Surrogate-model predictions

SiC in F-43m, vacancy-mediated Fe_Si (V_Si partner) with charge +1, 3C by ML-predicted HSE06 => migration energy 5.7 eV